Compound, Space group, System, Theory, Remark, Defect formation energy at mid-gap [eV]
CdSe, F-43m, "Sb on Se's site, in the growth that favours it most", ML-r2SCAN+rVV10 with HSE06 band edges, further charges may be stable, 1.17